These calculated values have been blurred a little, so none is exact.

Our approximate r²SCAN estimate of the diffusion barrier in the (0 0 1) plane (upper limit) for Gaᵢ diffusion in θ-alumina (C2/m, #12, q = +1) is about 2.8 eV.
For the E_bind (Fermi level at the host's own trapped hole's level, positive means attraction) of Ti on Hf's site next to Y on Hf's site in monoclinic HfO2 (P21/c) (remark: the host may rearrange around Ti_Hf–Y_Hf(+1); the host may rearrange around Y_Hf(+1)), approximate HSE yields 0.1 eV.
Question: For the Fm3̄m PbSe(110)/I4̄2d CuAlS₂(110) interface, what is the band offset CBM(film) − CBM(substrate) in approximate r2SCAN+rVV10 with HSE06 band edges? Answer: -3.04 eV.
The predicted band offset CBM(second layer) − CBM(first layer) for AlₓGa₁₋ₓAs (x = 0.125)/In₀.₁₂₅Ga₀.₈₇₅As₀.₁₈₇₅P₀.₈₁₂₅ on GaAs(001), using approximate HSE06 with spin–orbit coupling, is about 0.31 eV.
The approximate HSE value of the ΔEm for 3D migration for Cᵢ diffusion in wurtzite beryllium oxide (P6₃mc, #186, q = -2) is 2.10 eV.
According to approximate r²SCAN, the energy change on moving the impurity from bulk germanium to the interface for substitutional P on Ge or Si sites at the Ge/Si(110) interface (impurity sheet density 1.59×10¹⁴ cm⁻²) equals 0.03 eV.
Result for the V_{Si}-Zr_{Si} associate in low quartz (silica) (remark: Zr_Si–v_Si(-2) can rearrange into a lower defect; Zr_Si–v_Si(-2) may not be converged; Zr_Si–v_Si can rearrange into a lower defect; the host may rearrange around v_Si(-2)), approximate HSE level, E_bind ((Zr_{Si}-V_{Si})[-2] formed from Zr_{Si}[0] + V_{Si}[-2], positive means attraction): about 2.48 eV.
Applied to Al on Si's site next to In on Si's site in diamond cubic Si (Fd-3m), approximate HSE gives the E_bind (EF = Ev + Eg/2, positive means attraction) as about -0.2 eV.
The value we adopt for the approximate HSE E_bind (neutral pair from neutral constituents, positive means attraction) of the V_{Mo}-V_{Mo} associate in molybdenite (molybdenum disulfide) (P6₃/mmc, #194) (remark: v_Mo–v_Mo can rearrange into a lower defect) is about 2.7 eV.
For a Σ13(510) molybdenum grain boundary with sulfur replacing the host atom at the large-volume site, approximate r2SCAN (Ansatz, on a learned potential's structure, mesh ang: 32) gives the grain boundary segregation energy per defect as -0.79 eV.
The approximate PBE0 number for the E_bind ((Fe_{Ga}-Li_{Ga})[0] formed from Fe_{Ga}[0] + Li_{Ga}[0], positive means attraction) of the Li_{Ga}-Fe_{Ga} associate in monoclinic gallium oxide is about 0.15 eV.
At the approximate r2SCAN+rVV10 level, the interfacial cleavage energy for Fe(110) on SiO₂(001) (α-cristobalite type) (remark: this method failed a lab check: a work of adhesion's change between two substrates) is about 2.2 J m-2.
In this work, the diffusion barrier in the (0 1 0) plane (upper limit) for Znᵢ diffusion in ordered ferroelectric Hf₀.₅Zr₀.₅O₂ (Pc, #7, q = 0) at the approximate r²SCAN level is 2.3 eV.
This section concerns Ca migration by the interstitial mechanism in InP (F-43m, zinc-blende, charge +2), whose ΔEm for 3D migration in approximate r²SCAN is 1.38 eV.
According to approximate HSE06 with spin–orbit coupling, the band offset CBM(second layer) − CBM(first layer) for In0.25Al0.75As/GaAs on GaAs(001) equals -0.29 eV.
